ML estimates:

When Pb-Te-Si-As glass (22 at.% Te, 17 at.% Si and 14 at.% As, balance Pb) is calculated with ML-r2SCAN+rVV10 (remark: a learned potential made the glass), the formation energy is -0.1 eV per atom.
We ran ML-r2SCAN+rVV10 on Ta-La-O glass (cation ratio Ta:La = 82:18) (remark: a learned potential made the glass) and found that its formation energy is -3.2 eV per atom.
We ran ML-r2SCAN+rVV10 on zirconium scandium oxide glass (Zr0.68Sc0.32O1.84) (remark: a learned potential made the glass) and found that its formation energy is -3.7 eV per atom.
We ran ML-r2SCAN+rVV10 on amorphous Mo53Al43Zr4 oxide (remark: a learned potential made the glass) and found that its formation energy is -2.7 eV per atom.
We ran ML-r2SCAN+rVV10 on Te-Se-As glass (36 at.% Se and 20 at.% As, balance Te) (remark: a learned potential made the glass) and found that its formation energy is 0.1 eV per atom.
When non-crystalline Zn18.3In9.6Ga9.2Al6.6O56.3 is calculated with ML-r2SCAN+rVV10 (remark: a learned potential made the glass), the formation energy is -2.0 eV per atom.
We ran ML-r2SCAN+rVV10 on Si-Zr-Hf glass (26 at.% Zr and 6 at.% Hf, balance Si, 2.525 g/cc) (remark: a learned potential made the glass) and found that its formation energy is -0.2 eV per atom.
When amorphous Ge37Si44Te19 is calculated with ML-r2SCAN+rVV10 (remark: a learned potential made the glass), the formation energy is 0.2 eV per atom.
When amorphous zirconium bismuth oxide (Bi/(Zr+Bi) = 0.48) is calculated with ML-r2SCAN+rVV10 (remark: a learned potential made the glass), the formation energy is -2.6 eV per atom.
We ran ML-r2SCAN+rVV10 on Sb-Ge-In-As glass (20 at.% Ge, 7 at.% In and 4 at.% As, balance Sb) (remark: a learned potential made the glass) and found that its formation energy is 0.1 eV per atom.
We ran ML-r2SCAN+rVV10 on Ga7H3 glass (1.706 g/cc) (remark: a learned potential made the glass) and found that its formation energy is 0.1 eV per atom.
When Si:H glass (8 at.% H, 2.382 g/cc) is calculated with ML-r2SCAN+rVV10 (remark: a learned potential made the glass), the formation energy is 0.3 eV per atom.
When amorphous Mn46Ni13Ti27Si14 is calculated with ML-r²SCAN (remark: a learned potential made the glass), the formation energy is -0.2 eV per atom.
When amorphous Si77Se14Ca9 oxide is calculated with ML-r2SCAN+rVV10 (remark: a learned potential made the glass), the formation energy is -2.8 eV per atom.
When amorphous C63H37 at 2.510 g/cm³ is calculated with ML-r2SCAN+rVV10 (remark: a learned potential made the glass), the formation energy is 0.3 eV per atom.
When silicon boron barium lithium oxide glass (Si0.49B0.29Ba0.14Li0.08O1.595) is calculated with ML-r2SCAN+rVV10 (remark: a learned potential made the glass), the formation energy is -2.9 eV per atom.